Rough figures, taken from calculations and perturbed at random

When Ga_Al–Ti_Al in corundum (alumina) is calculated with approximate HSE06, the binding energy Eb (EF at the VBM, positive means attraction) is -0.09 eV.

When O on C's site in 3C-SiC [F-43m] is calculated with approximate HSE06, the charge-state transition level (+1/+2) referenced to the VBM is 1.27 eV.

We ran approximate HSE06 on C migration by the interstitial mechanism in AlN [P63mc] (wurtzite, charge +2) and found that its ΔEm for migration in the (0 0 1) plane is 2.31 eV.

We ran approximate HSE06 on N_O–V_O in hafnium oxide [Pca2₁, no. 29] (remark: N_O–v_O(+5) may not be converged; a level of N_O–v_O may be missing) and found that its charge-state transition level (+3/+5) referenced to the VBM is 1.39 eV.

We ran approximate HSE06 on migration of the F interstitial in monoclinic zirconia (+1 charge state) (remark: The r2SCAN search in 96 sites also met a path whose top is at only about 1.8 eV; The lowest form's or the saddle's largest moves, in the smaller cell and then in HSE06, add up to over 0.8 Å, so HSE06's value is less sure; At the highest saddle the closed shell isn't the lowest electronic state; If the spin changes on the way, to 2 unpaired electrons, the barrier in r2SCAN could be as low as 1.91 eV) and found that its ΔEm for migration in the (1 0 0) plane is 1.79 eV.

We ran approximate HSE06 on F_O–Si_Hf in zircon-type hafnium silicate and found that its binding energy Eb (F_O⁺¹ + Si_Hf⁻¹ ⇌ (F_O-Si_Hf)⁰, positive means attraction) is 1.73 eV.

When Ga_Si–Liᵢ in diamond cubic silicon is calculated with approximate HSE06, the binding energy Eb (EF at midgap, positive means attraction) is 0.34 eV.

When Li on Ga's site next to Zr on Ga's site in beta-Ga2O3 [C2/m] is calculated with approximate HSE06, the charge-state transition level (+1/+2) under the CBM is 4.24 eV.

We ran approximate HSE06 on N on O's site next to Si on Ga's site in InGaZnO4 [P2/m] (an ordered alloy) and found that its charge-state transition level (0/+1) referenced to the VBM is 1.41 eV.

When Sn_Ge–V_Ge in germanium-I is calculated with approximate HSE06, the binding energy Eb (neutral defects, positive means attraction) is 0.66 eV.

We ran approximate HSE06 on Te on Sb's site next to Te on Sb's site in zinc-blende GaSb [F-43m] and found that its binding energy Eb (Te_Sb⁺¹ + Te_Sb⁺¹ ⇌ (Te_Sb-Te_Sb)⁺², positive means attraction) is -0.22 eV.

When Ga_Hf–Ti_Hf in HZO [Pc, no. 7] (long-range-ordered alloy) is calculated with approximate HSE06 (remark: the host may rearrange around Ga_Hf–Ti_Hf(+1)), the charge-state transition level (0/+1) referenced to the VBM is 0.67 eV.